About these data: all values are estimated by a machine-learned model of the named method and are neither calculated nor measured. Some random noise has been added.

Question: For a nearest-neighbor C(O)–Ru(i) pair in wurtzite BeO (#186), what is the binding energy (positive if they attract) (between neutral defects) in estimated HSE06? Answer: 6.4 eV.
In the estimated r²SCAN description of an interstitial vanadium atom at the NbN/Si(100) interface (remark: an idealized interface), the dopant segregation energy is -2.9 eV.
Q: What is the estimated HSE06 binding energy (positive if they attract) (between neutral defects) for Fe on In's site next to H on As's site in CuAu-I ordered InGaAs2 (P-4m2, an ordered alloy)? A: 0.0 eV.
Next is the Sb(0001)/Hf-ended aluminium diboride-structured HfB₂(0001) interface with 6.9 atoms of S per square nanometre (remark: not checked against measurements), where estimated r²SCAN puts the relaxed work of separation at 0.1 J/m2.
Within estimated HSE06, the pair binding energy (positive if bound) for neutral defects for a vacancy of W next to Ni on W's site in 2H-WS2 (P63/mmc) comes to 0.16 eV.
Property: binding energy (positive if they attract) (between neutral defects); system: P on S's site next to P on W's site in 2H-WS2 (P63/mmc); estimated HSE06 value: about 0.31 eV.
Our estimated HSE06 estimate of the E_bind (positive means attraction) for neutral pair from neutral constituents for a nearest-neighbor Ni_N–Cr_i pair in sinoite (Si2N2O) is 3.55 eV.
The estimated r²SCAN data give the interfacial segregation energy (energy at the preferred interface site, taking the semiconductor interior as zero) for the V₃Si/SiGe(110) interface with the C-on-Si substitution (remark: an idealized interface) as about -0.4 eV.
Question: For substitutional P adjacent to substitutional N in germanium, what is the association energy (energy cost of separating the pair) for neutral defects in estimated HSE06? Answer: about 1.41 eV.
We consider the Li–Ag complex (Li_Si–Ag_Si) in 3C-silicon carbide, for which the estimated HSE06 E_bind (positive means attraction) for neutral pair from neutral constituents is 0.7 eV.
For S on O's site next to interstitial Na in MgO (Fm-3m), the pair binding energy (neutral defects, positive if bound) at the estimated HSE06 level of theory is 0.9 eV.
Estimated HSE06 binding energy (positive if they attract) (between neutral defects) for the Na_i–B_i pair in ZnO: 0.47 eV.
